Estimates, from a fitted model

For each compound: ML-estimated volume per atom [Å³]; ML-estimated modulus of rigidity [GPa]
CuTaMo2O8 11.34 66
Nd2P4H4S2O13 13.51 21.0
BaAl3PH7NO5 12.29 20.5
Si0.36C8.64H6O3Nb 12.18 8.3
CsTbGeSe4 30.9 12.2
MgAlCCl4O 24.7 7.6
H10WNb2Se3N2O 12.38 17.0
CsEuGeS4 27.7 12.3
H10HgC4I3NO 15.15 4.45
CdInGeRhS6 21.3 24.2
Ag2HgGeSe4 (No. 31) 25.8 14.0
K6CuCl8 28.6 8.7
La6Ta3S14 22.2 36.1
KV2AgO4F4 (P2/c) 13.62 17.9
CuH5Ru6SO (P212121) 9.65 60
BaPr2CdS5 24.8 30.5
Lu8HfCo5 21.3 25.5
Ba2TmAlS5 25.6 28.8
Bi2Ni2O5 12.73 47.9
Rb2Ge(AsS3)2 27.0 10.1
KAlF6 13.46 15.8
Sn2AsS2I3 31.9 10.0
Gd3Be19Ni5 11.03 81
Na2FeMnF7 13.10 23.4